## TiPt8 on Ga2AsSb(001)
ML-r2SCAN with HSE06 band edges results
remark: this method failed a lab check
n-type barrier height: 0.20 eV

## Rh–6H-SiC(000-1) interface
ML-r2SCAN with HSE06 band edges results
remark: this method failed a lab check
n-type barrier height: 1.06 eV

## NiB–CdTe(110) interface
ML-r2SCAN with HSE06 band edges results
remark: this method failed a lab check
n-type barrier height: 0.09 eV

## VZn3 on Si(110)
ML-r2SCAN with HSE06 band edges results
remark: this method failed a lab check
n-type barrier height: 0.47 eV

## AuPb<sub>2</sub>–GaAs(001) interface
ML-r2SCAN with HSE06 band edges results
remark: this method failed a lab check
n-type barrier height: 0.84 eV

## ErAs on Ga2AsSb(001)
ML-r2SCAN with HSE06 band edges results
remark: this method failed a lab check; 4f levels left out
n-type barrier height: 0.25 eV

## ScNi–Si(111) interface
ML-r2SCAN with HSE06 band edges results
remark: this method failed a lab check
n-type barrier height: 0.23 eV

## VPt<sub>2</sub>–GaAs(001) interface
ML-r2SCAN with HSE06 band edges results
remark: this method failed a lab check
n-type barrier height: 0.67 eV

## NbPtSi–c-BN(001) interface
ML-r2SCAN with HSE06 band edges results
remark: this method failed a lab check
n-type barrier height: 3.22 eV

## RuGa–Ge(001) interface
ML-r2SCAN with HSE06 band edges results
remark: this method failed a lab check
n-type barrier height: 0.65 eV

## Ni<sub>5</sub>Ga<sub>3</sub>–GaAs(110) interface
ML-r2SCAN with HSE06 band edges results
remark: this method failed a lab check
n-type barrier height: 0.59 eV

## Ho–AlGaN<sub>2</sub>(000-1) interface
ML-r2SCAN with HSE06 band edges results
remark: this method failed a lab check; 4f levels left out
n-type barrier height: 1.53 eV

## LaZn5 on β-Ga2O3(001)
ML-r2SCAN with HSE06 band edges results
remark: this method failed a lab check
n-type barrier height: 0.01 eV

## Ti<sub>3</sub>Ir–GaN(0001) interface
ML-r2SCAN with HSE06 band edges results
remark: this method failed a lab check
n-type barrier height: 0.48 eV

## Nb–diamond(001) interface
ML-r2SCAN with HSE06 band edges results
remark: this method failed a lab check
n-type barrier height: 3.95 eV

## VPd<sub>2</sub>–SiGe(001) interface
ML-r2SCAN with HSE06 band edges results
remark: this method failed a lab check
n-type barrier height: 0.75 eV